| Formula | Symmetry | Case | Functional | Result |
|---|---|---|---|---|
| orthorhombic Zr3AsTe | Cmmm | (131) face | an ML model of the study of adsorption in HSE06 (starting from r²SCAN's structures) | HSE06 adsorption energy of H -1.19 eV |
| tetragonal MgZn3S4 | I-42m | (102) face | an ML model of the study of adsorption in HSE06 (starting from r²SCAN+rVV10's structures) | HSE06 adsorption energy of S 0.91 eV |
| Cu2Si7O15 | Im-3 | (100) surface | an ML model of the study of adsorption in HSE06 (starting from r²SCAN's structures) | HSE06 adsorption energy of H -0.70 eV |
| orthorhombic TaNiB2 | Cmcm | (041) face | ML-RPBE | RPBE adsorption energy of N -1.12 eV |
| monoclinic Tl3As3Se2SO6 | P2_1 | (011) face | an ML model of the study of adsorption in HSE06+D4 (starting from r²SCAN+rVV10's structures) | ΔE_ads(CO) at the HSE06-D4 level -0.34 eV |
| hexagonal Fe5Sn | P-62m | (0001) face | ML-r²SCAN | E_ads of OH (r2SCAN) -0.88 eV |
| cubic Pd3As2Se2 | I2_13 | (110) face | ML-RPBE | RPBE-calculated adsorption energy E_ads for OOH 3.89 eV |
| CdBe2Se3 | Cmc21 | (100) surface | ML-RPBE | RPBE-calculated adsorption energy E_ads for OH 0.99 eV |
| Al4InW12C7 | P4/mmm | (100) surface | ML-RPBE | RPBE-calculated adsorption energy E_ads for CO -1.72 eV |
| tetragonal NaPrW2O8 | I-4 | (112) face | ML-r²SCAN | E_ads of H2O (r2SCAN) -1.18 eV |
| tetragonal Ba3Am2O7 | I4/mmm | (103) face | ML-RPBE | RPBE-calculated adsorption energy E_ads for CO -0.59 eV |
| tetragonal GeMg3 | I-42d | (100) face | an ML model of the study of adsorption in HSE06+D4 (starting from r²SCAN's structures) | ΔE_ads(CO) at the HSE06-D4 level -0.84 eV |
| cubic Pr4RuHg | F-43m | (100) face | ML-RPBE | RPBE-calculated adsorption energy E_ads for OOH 1.57 eV |
| monoclinic La2RhPd | P2_1/m | (12-1) face | ML-RPBE | RPBE-calculated adsorption energy E_ads for OH -1.50 eV |
| YCrSb3 | Pbcm | (010) surface | ML-RPBE | RPBE-calculated adsorption energy E_ads for OOH 2.10 eV |
| CaSc2AlO | P4/mmm | (001) surface | ML-r²SCAN | meta-GGA (r2SCAN) adsorption energy for *O -3.09 eV |